compound & space group & case & theory & remark & result \\
\hline
Hf$_2$BiAs & P6$_3$/mmc & - & ML-r2SCAN & - & plasma energy ħω_p 2.40 eV \\
rhombohedral LaWN$_3$ & - & - & ML-r2SCAN & - & bulk modulus B 169 GPa \\
Fm-3m SrF2(110) on Pmn21 Cu2HgSiS4(110) & - & - & ML-r²SCAN+rVV10 & this method failed a lab check & ideal work of separation 0.40 J/m² \\
RbCuO$_3$ & C2/c & - & ML-HSE06 & - & predicted band gap 2.92 eV \\
body-centered tetragonal In & - & Li in dilute solid solution & ML-r2SCAN & - & dissolution energy from the elemental solute -0.32 eV \\
KNaCeBr$_6$ & P$\bar{3}$1c & - & ML-HSE06 & - & predicted band gap 2.63 eV \\
Sr3V2Sn4O14 & C2/c & - & ML-r²SCAN+U & - & effective mass of a hole (m*$_h$) 17.7 mₑ \\
Ta4Ti2Al7Zn3Ag & P4mm & - & ML-r2SCAN & - & shear modulus of elasticity 86 GPa \\
Y$_2$Mg$_9$Al$_8$N$_{16}$ & Cc & antisite Al on the Mg sublattice (AlMg) & ML-r²SCAN with HSE06 band edges & further charges may be stable & trap level E$_t$ − E$_v$ (-/0) 3.82 eV \\
CoP$_3$O$_9$ & Cc & - & ML-r2SCAN & - & static dielectric constant κ 7.9 \\
Sr$_9$Pt$_7$Rh & P2$_1$/c & - & ML-r²SCAN+rVV10 & - & shear modulus of elasticity 23.4 GPa \\
Ga$_4$GeSe$_4$ & I$\bar{4}$ & T = 300 K & ML-r2SCAN & - & κ$_{lat}$ without phonon-isotope scattering 8.7 W/mK \\
(001) LaYRu surface & P2$_1$/c & - & ML-PBEsol & - & E$_{vac}$ − E$_F$ 2.77 eV \\
TaMoN/AlN (0001) Schottky contact & - & - & ML-r²SCAN with HSE06 band edges & this method failed a lab check & Schottky barrier Φ$_n$ 2.77 eV \\
(001) CdSb$_2$Se$_4$ surface & Pnma & - & ML-r2SCAN & - & IP 5.57 eV \\
CdNi$_3$As$_3$Ir$_3$ & P4/m & - & ML-r²SCAN+rVV10 & - & bulk modulus B 192 GPa \\
amorphous 52.6TiO$_2$·17Nb$_2$O$_5$·30.4SiO$_2$ & - & - & ML-r2SCAN & a learned potential made the glass & static relative permittivity ε$_r$ 16.4 \\
CePt$_2$Si$_2$ & P4/nmm & - & ML-r2SCAN & - & predicted band gap 0.00 eV \\
amorphous Si4Se65S31 & - & - & ML-r²SCAN with HSE06's shift & a learned potential made the glass; this method failed a lab check & predicted Tauc gap energy E$_T$ 1.69 eV \\
YCuO$_2$ & P6$_3$/mmc & H interstitial (H$_{\mathrm{i}}$) & ML-DD-RSH-CAM & further charges may be stable & trap level E$_t$ − E$_v$ (0/+) 2.13 eV \\
GeS2 & P42/nmc & Ga on Ge's site & ML-r²SCAN+rVV10 with HSE06 band edges & further charges may be stable & trap level E$_t$ − E$_v$ (-/0) 0.66 eV \\
SrMg$_2$O$_3$ & Immm & - & ML-r2SCAN & - & isotopically pure average lattice thermal conductivity at 300 K (r2SCAN, BTE) 10.7 W/mK \\
amorphous Ge22S64Te14 & - & - & ML-r²SCAN+rVV10 & a learned potential made the glass & modulus of elasticity 13.8 GPa \\
(010) Sc$_2$Nb$_2$Te$_9$ surface & Cmcm & - & ML-r2SCAN & - & hydrogen adsorption energy calculated with the r²SCAN functional 0.50 eV \\
Fm-3m Ag(100) on Pn-3m SiC2N4(110) & - & - & ML-r²SCAN+rVV10 with HSE06 band edges & this method failed a lab check & Schottky barrier Φ$_n$ 2.95 eV \\
C13H18N2O3Bi & P-1 & - & ML-r²SCAN+rVV10 & - & electron effective mass 5.7 mₑ \\
CsRuO2 & No. 63 & dysprosium on the ruthenium site & ML-HSE06 & further charges may be stable; 4f levels left out & trap level E$_t$ − E$_v$ (-/0) 1.44 eV \\
GaTiSe$_3$Cl & P$\bar{3}$m1 & - & ML-r²SCAN+D4 & - & formation energy per atom -1.14 eV atom⁻¹ \\
amorphous SiO2/HfO2 with an oxide layer of 75% Gd and 25% Ce & - & - & ML-r2SCAN & a learned potential made the glass; this method failed a lab check; the HfO2 is largely crystalline & threshold voltage shift -0.478 V \\
InGa$_{11}$Al$_4$P$_{16}$ & I$\bar{4}$2m & neutral P vacancy (VP), P-rich conditions & ML-r²SCAN+rVV10 & - & E$_{form}$ 3.85 eV \\
Mg$_5$GaBi & P6$_3$/mmc & - & ML-r2SCAN & - & predicted band gap 0.00 eV \\
(10$\bar{1}$4) Li$_4$CaO$_3$ surface & R$\bar{3}$m & - & ML-r2SCAN & - & surface energy γ 0.71 J/m² \\